# Approximate values from a learned model for real and hypothetical materials (not calculations)

With ML-RPBE, we obtain for a LaSbTe(101) slab (No. 129) an adsorption energy of H by RPBE of 0.14 eV.
With ML-DFT-r2SCAN, we obtain for Na2Er2Sc6GeS10 (No. 47) an energy of formation of -2.01 eV per atom.
With ML-DFT-r2SCAN, we obtain for Ca2YSi (No. 59) a shear modulus of 24.0 GPa.
Calculations on Pb2W3GeSe8 (No. 164) with ML-DFT-HSE06 yield a predicted band gap of 1.02 eV.